This document contains no calculations or measurements, only machine-learned estimates of what each named method would give. Some random noise has been added.

[ML-estimated DFT-HSE06] The binding energy (energy released when two neutral defects form a neutral pair) for a single Ni atom replacing Mo paired with substitutional Ba on the Mo site at nearest-neighbour distance in single-layer MoSe2 is about 1.2 eV.
ML-estimated DFT-HSE06 binding energy of the complex (neutral defects, isolated defects minus complex) for an oxygen–sodium defect pair (O_i–Na_B) in h-BN: about 1.90 eV.
For a complex of the Hf interstitial and Si at the Al position (Hf_i–Si_Al) in alpha-Al2O3 (R-3c), the binding energy (neutral defects, positive means attraction) expected from ML-estimated DFT-HSE06 is 1.7 eV.
In the ML-estimated DFT-HSE06 description of the (Cl(i)–Sb(Se)) defect complex in 2H-WSe2, the pairing energy (neutral pair from neutral constituents, positive if bound) is 0.5 eV.
With exchange and correlation described by ML-estimated DFT-HSE06, the pairing energy for neutral defects (positive means attraction) for a vacancy of O next to interstitial Zr in InGaZnO4 (P2/m, an ordered alloy) is 0.4 eV.
When an O vacancy next to the W interstitial in monoclinic HfO₂ is treated with ML-estimated DFT-HSE06, the pair binding energy for neutral defects (positive means attraction) is about 1.7 eV.
For a system consisting of C on O's site next to interstitial N in cubic Y2O3 (Ia-3), the ML-estimated DFT-HSE06 binding energy (isolated defects minus complex) for neutral pair from neutral constituents is about 5.1 eV.
What does ML-estimated DFT-HSE06 give for the binding energy (positive if they attract) (between neutral defects) of In on B's site next to Pt on B's site in h-BN (P63/mmc)? 1.3 eV.
The Eb for neutral defects (positive means attraction) that ML-estimated DFT-HSE06 assigns to Cl on As's site next to F on As's site in CuAu-I ordered InGaAs2 (P-4m2, an ordered alloy) is 1.0 eV.
For the binding energy (positive if they attract) (between neutral defects) for the niobium–manganese complex (Nbᵢ–Mnᵢ) in cubic BAs, the ML-estimated DFT-HSE06 value is 0.99 eV.
In this work, the binding energy (positive if they attract) (between neutral defects) for a H substitutional on O complexed with a Si substitutional on O in rhombohedral perovskite LAO at the ML-estimated DFT-HSE06 level is 0.3 eV.
Q: What is the ML-estimated DFT-HSE06 binding energy (positive if they attract) (between neutral defects) for B on Al's site next to P on O's site in theta-Al2O3 (C2/m)? A: 0.9 eV.
We consider a vacancy of O next to interstitial vanadium in β-Ga2O3 (C2/m), for which the ML-estimated DFT-HSE06 E_bind for neutral defects (isolated defects minus complex) is 2.4 eV.
Method: ML-estimated DFT-HSE06; property: Eb for neutral pair from neutral constituents (> 0 is attractive); structure: a strontium–sulfur defect pair (Sr_Ge–S_O) in tetragonal GeO2; value: about 1.0 eV.
The predicted binding energy (positive if they attract) (between neutral defects) for the H-Cr pair (H_i–Cr_W) in 2H-tungsten diselenide, using ML-estimated DFT-HSE06, is 1.37 eV.
This section concerns the (Nb_i–Na_i) defect complex in beta-gallia (C2/m, #12), whose Eb (neutral pair from neutral constituents, > 0 is attractive) in ML-estimated DFT-HSE06 is -0.27 eV.
